Surrogate-model predictions

formula  functional  remark  work of separation [J/m²]
Mg(10-11) covered by Sc3InN(110)  surrogate r2SCAN+rVV10  -  1.61
CaMoO4(001) covered by YIr2(110)  surrogate r2SCAN+rVV10  this method failed a lab check: work of separation  1.52
Os(0001) on BN(0001) (layered boron nitride structure)  surrogate r2SCAN+rVV10  this method failed its lab check  0.5
P63/mmc Ru(10-10) on I4/mcm Mo5Ge3(110)  surrogate r2SCAN+rVV10  -  4.79